Predictions of a model fitted to DFT for possibly hypothetical materials:

[ML-r2SCAN shifted to the HSE06 gap] rubidium orthovanadate (space group I-43m, no. 217): α at 589 nm (direct transitions only) = 0.0 per μm
[ML-r2SCAN+rVV10 shifted to the HSE06 gap] Eu(NO3)3 (space group P21/c, no. 14): α at 589 nm (direct transitions only) = 0.0 per μm
[ML-r2SCAN shifted to the HSE06 gap] ZnGeAsP (space group P-1): α at 589 nm (direct transitions only) = 3.8 per μm
[ML-r2SCAN+U shifted to the HSE06 gap] Ca2Ba(BO3)2 (space group P-1, no. 2): α at 589 nm (direct transitions only) = 0.0 per μm
[ML-r2SCAN shifted to the HSE06 gap] BeMgSe2 (space group I-42d): α at 589 nm (direct transitions only) = 0.0 per μm
[ML-r2SCAN+rVV10 shifted to the HSE06 gap] Sr3Si4P6 (space group P21/m, no. 11): α at 589 nm (direct transitions only) = 0.9 per μm
[ML-r2SCAN shifted to the HSE06 gap] CsBa2SrY3O8 (space group R-3m): α at 589 nm (direct transitions only) = 0.0 per μm
[ML-r2SCAN+rVV10 shifted to the HSE06 gap] C10H12N2O6S2 (space group P21/c, no. 14): α at 589 nm (direct transitions only) = 0.0 per μm
[ML-r2SCAN+rVV10 shifted to the HSE06 gap] Ba3H7C3SNO2 (space group P-1, no. 2): α at 589 nm (direct transitions only) = 0.0 per μm
[ML-r2SCAN+rVV10 shifted to the HSE06 gap] Ba4O3S (space group Pmmm): α at 589 nm (direct transitions only) = 0.0 per μm
[ML-r2SCAN shifted to the HSE06 gap] NaSbO2F2 (space group P-1): α at 589 nm (direct transitions only) = 0.0 per μm
[ML-r2SCAN shifted to the HSE06 gap] Tl2TcF6 (space group P-3m1, no. 164): α at 589 nm (direct transitions only) = 0.0 per μm
[ML-r2SCAN+rVV10 shifted to the HSE06 gap] Rb2LiAsS4 (space group Fddd, no. 70): α at 589 nm (direct transitions only) = 0.0 per μm
[ML-r2SCAN+rVV10 shifted to the HSE06 gap] N12H10Hg (space group P21/c, no. 14): α at 589 nm (direct transitions only) = 0.0 per μm
[ML-r2SCAN+rVV10 shifted to the HSE06 gap] Tl3Re2OBr10 (space group I4/mmm, no. 139): α at 589 nm (direct transitions only) = 3.5 per μm
[ML-r2SCAN+U shifted to the HSE06 gap] BaSrEuPuO6 (space group P21/c, no. 14): α at 589 nm (direct transitions only) = 0.0 per μm